Output of a DFT surrogate for possibly hypothetical materials (not simulated directly).

ML-r2SCAN predicts that Sn3InAu4La2 (P-4m2) has a Young's modulus E of 70 GPa.